Estimates for ideal, clean interfaces

ML-estimated r2SCAN+rVV10 run on Ta(110) on NbC(110) (remark: this method has passed no lab check, and failed one on pairs that react) finished: work of separation = 5.2 J/m²
ML-estimated r2SCAN+rVV10 run on cubic LaSn3(100) on a fcc Au(111) substrate finished: work of separation = 2.1 J/m²
ML-estimated r2SCAN+rVV10 run on cubic Ag2O(100) on a cubic Li3Sb(100) substrate finished: work of separation = 2.8 J/m²
ML-estimated r2SCAN+rVV10 run on orthorhombic TiSi(110) on a monoclinic HgCdO2(100) substrate (remark: this method failed a lab check: work of separation) finished: work of separation = 2.5 J/m²
ML-estimated r2SCAN+rVV10 run on β-K2SO4(100) on a cubic ZnGa2O4(111) substrate finished: work of separation = 1.4 J/m²
ML-estimated r2SCAN+rVV10 run on cubic TiN(100) on a hexagonal Ni3N(10-11) substrate finished: work of separation = 3.2 J/m²
ML-estimated r2SCAN+rVV10 run on rhombohedral PdCoO2(01-15) on a cubic NaBr(100) substrate (remark: this method failed a lab check: work of separation) finished: work of separation = 0.7 J/m²
ML-estimated r2SCAN+rVV10 run on Pmmn TaNi3(001) on Cmm2 V2MoO8(010) (remark: this method failed a lab check: work of separation) finished: work of separation = 2.3 J/m²
ML-estimated r2SCAN+rVV10 run on C2/m Nb6C5(110) on Cmcm YGe(001) finished: work of separation = 2.6 J/m²
ML-estimated r2SCAN+rVV10 run on P63mc MoN(10-10) on P4/nmm BaZrN2(001) (remark: this method failed a lab check: work of separation) finished: work of separation = 1.2 J/m²
ML-estimated r2SCAN+rVV10 run on β-Ba2TiO4(10-1) on a perovskite GdScO3(100) substrate finished: work of separation = 1.7 J/m²
ML-estimated r2SCAN+rVV10 run on tetragonal MoSi2(110) on a rhombohedral ZnGeO3(0001) substrate (remark: this method failed a lab check: work of separation) finished: work of separation = 1.2 J/m²
ML-estimated r2SCAN+rVV10 run on cubic LaSe(100) on an orthorhombic TiSi(110) substrate finished: work of separation = 1.5 J/m²
ML-estimated r2SCAN+rVV10 run on bcc Nb(110) on a half-Heusler VFeSb(110) substrate (remark: this method failed a lab check: work of separation) finished: work of separation = 3.9 J/m²
ML-estimated r2SCAN+rVV10 run on orthorhombic BaGeO3(001) on an orthorhombic LaOS(201) substrate finished: work of separation = 0.7 J/m²
ML-estimated r2SCAN+rVV10 run on orthorhombic Co2Si(100) on an orthorhombic PtSi(011) substrate finished: work of separation = 3.8 J/m²
ML-estimated r2SCAN+rVV10 run on P63/mmc Hf(0001) on Fm-3m BaTe(100) (remark: this method failed a lab check: work of separation) finished: work of separation = 1.1 J/m²
ML-estimated r2SCAN+rVV10 run on hexagonal Ti3Se4(10-10) on a hexagonal Pd2Si(11-21) substrate finished: work of separation = 1.6 J/m²
ML-estimated r2SCAN+rVV10 run on tetragonal Bi2O2Te(103) on a cubic SrZrO3(110) substrate finished: work of separation = 1.1 J/m²
ML-estimated r2SCAN+rVV10 run on Cmcm VB(010) on Fd-3m PrPt2(100) finished: work of separation = 3.9 J/m²
ML-estimated r2SCAN+rVV10 run on orthorhombic SrSn(001) on a cubic TiNiSn(110) substrate (remark: this method failed a lab check: work of separation) finished: work of separation = 1.8 J/m²
ML-estimated r2SCAN+rVV10 run on TaN(11-20) (P-6m2) on a trigonal Ta2C(01-11) substrate finished: work of separation = 3.7 J/m²
ML-estimated r2SCAN+rVV10 run on Mg(0001) on Mo2C(110) (remark: this method has passed no lab check, and failed one on pairs that react) finished: work of separation = 2.9 J/m²
ML-estimated r2SCAN+rVV10 run on rock-salt PaAs(100) on an orthorhombic SrNbO3(010) substrate finished: work of separation = 2.3 J/m²
ML-estimated r2SCAN+rVV10 run on chalcopyrite CuAlTe2(110) on a cubic BaSnO3(110) substrate finished: work of separation = 1.7 J/m²
ML-estimated r2SCAN+rVV10 run on cubic NbO(110) on a tetragonal Ta2Ni(110) substrate finished: work of separation = 4 J/m²
ML-estimated r2SCAN+rVV10 run on cubic ScPt(110) on a MoSi2-type TaNi2(112) substrate finished: work of separation = 3.5 J/m²
ML-estimated r2SCAN+rVV10 run on L12 Ni3Si(100) on a ferroelectric orthorhombic ZrO2(110) substrate (remark: this method failed a lab check: work of separation) finished: work of separation = 2.2 J/m²
ML-estimated r2SCAN+rVV10 run on P4/nmm PaAs2(001) on I-42d CdSnP2(100) (remark: this method failed a lab check: work of separation) finished: work of separation = 1.1 J/m²
ML-estimated r2SCAN+rVV10 run on cubic Pd3Sn(110) on a cubic LaPt2(110) substrate finished: work of separation = 3.6 J/m²
ML-estimated r2SCAN+rVV10 run on tetragonal AgGaS2(101) on an orthorhombic LaYO3(001) substrate finished: work of separation = 1.4 J/m²
ML-estimated r2SCAN+rVV10 run on P42/mnm CrO2(101) on P63mc InN(11-20) (remark: this method failed a lab check: work of separation) finished: work of separation = 1.5 J/m²